Learned estimates of DFT results for known or invented materials

Compound & Symmetry & Theory & Work function [eV] \\
\hline
PtMoB3(131) surface & Cmcm & ML-r2SCAN & 4.99 \\